Properties predicted by machine learning for possibly hypothetical materials

We ran ML-DFT-r2SCAN on Y3NiGa5 (space group Amm2) and found that its predicted energy gap is 0.00 eV.

When triclinic CdO$_{28}$Si$_8$TcY$_6$ (space group P1) is calculated with ML-DFT-r2SCAN, the predicted energy gap is 2.03 eV.

When rhombohedral Ca$_2$N (space group R$\bar{3}$m) is calculated with ML-DFT-r2SCAN, the predicted energy gap is 0.00 eV.

When orthorhombic CuN$_2$O$_6$ (space group Cmcm) is calculated with ML-DFT-r2SCAN, the predicted energy gap is 1.28 eV.

We ran ML-r2SCAN+rVV10 on CdSn4Te5 (space group R-3m) and found that its predicted energy gap is 0.00 eV.

When orthorhombic Al$_3$H$_{14}$C$_{15}$O$_6$ (space group Pbcn) is calculated with ML-r2SCAN+rVV10, the predicted energy gap is 1.96 eV.

When tetragonal BaI$_{10}$Mo$_4$Sr$_2$Te$_9$ (space group P4/nmm) is calculated with ML-r2SCAN+rVV10, the predicted energy gap is 0.63 eV.

When orthorhombic AlK$_2$NaSb$_2$ (space group Ibam) is calculated with ML-r2SCAN+rVV10, the predicted energy gap is 1.50 eV.